Estimates, from a fitted model

# ML-estimated energy gap [electron volts]; ML-estimated hardness [HV]
Cs2FeAgI6 is 1.57 88
NaMgN is 2.19 577
Tl2BiW2Se7 is 0.95 114
Lu2Nb2NiSe9 is 0.62 307
FeCoMo3O8 is 1.08 753
BaSr2Ru0.98Nb0.02O5 is 0.92 692
Zn3OTe2 is 1.42 236
Ba4S3 is 1.23 164
K3As0.98P0.02S4 is 3.04 90
Na2VCu2S4 is 1.57 235
Ca2ZnCu2Se2O2 is 2.34 353
Gd6B0.01Bi0.99O12 (No. 148) is 2.17 792
SrPr0.15Er0.85CuS3 is 2.43 304
Bi1.9Eu0.1S2O is 0.97 146
CaIr0.69Pt0.31O3 is 0.35 1000
KDySe0.02S1.98 is 3.77 213
NaNi2O2 is 1.51 405
EuS2 is 1.57 323
Ca3V3ClO10 is 3.00 448
AgBGe0.9Sn0.1O4 is 3.34 626
Dy0.15Eu0.85H2 is 1.51 323
Al0.96In0.04N is 5.54 1723
KCuAgO2 (No. 14) is 1.63 257
BeHg2Te3 is 0.91 102
KBi3O5 is 2.77 259
NaIn5Hg4Te12 is 0.94 107
CoZr2(SN)2 is 1.27 840
Co2BP3O12 is 3.49 1068
FeBr2Cl is 1.95 113
Cs2V2CuCl2O6 is 1.83 316
Li0.8Zn0.2Ge1.39Al0.61N3 is 4.02 1405
Rb2Si2Se5 is 2.81 114